sodalite-type Mg4N12P6S, C substituting for N, in the growth that favours it most
functional: ML-r2SCAN with HSE06 band edges
remark: further charges may be stable
formation energy at the VBM for charge state -1: 5.04 eV